Li2MoO3(TeO3) (P21/c)
functional: ML-r2SCAN
remark: without LO-TO splitting
highest Γ-point phonon frequency: 934 cm⁻¹

CoSr2O3 (Immm)
functional: ML-r2SCAN
remark: without LO-TO splitting
highest Γ-point phonon frequency: 517 cm⁻¹